Learned estimates of DFT results for possibly hypothetical materials

## In3C in Pnma
ML-r2SCAN, quasi-harmonic to first order results
r²SCAN orientation-averaged coefficient of linear thermal expansion at 300 K: 17.1 10⁻⁶/K

## La14HoTe3 in P63/mmc
ML-r²SCAN results
direction-averaged coefficient of linear thermal expansion (CLTE) at 300 K: 12.5 10⁻⁶/K

## trigonal Pd-Zn-Al compound Pd$_3$Zn$_2$Al in No. 164
ML-r2SCAN, quasi-harmonic to first order results
r²SCAN orientation-averaged coefficient of linear thermal expansion at 300 K: 15.3 10⁻⁶/K

## tetragonal rhodium zinc germanide (Rh$_4$Zn$_3$Ge) in No. 123
ML-r2SCAN, quasi-harmonic to first order results
r²SCAN orientation-averaged coefficient of linear thermal expansion at 300 K: 10.7 10⁻⁶/K